Machine-learning estimates, not calculations

surrogate r2SCAN+rVV10 predicts that Ca(111) on top of TaB(101) (CrB structure) (remark: this method has passed no lab check, and failed one on pairs that react) has a work of separation (WoS) of 2.3 J/m2.
surrogate r2SCAN+rVV10 gives a cubic YIr2(111)/hexagonal TaSi2(10-10) junction a work of interfacial separation of 4.2 J/m2.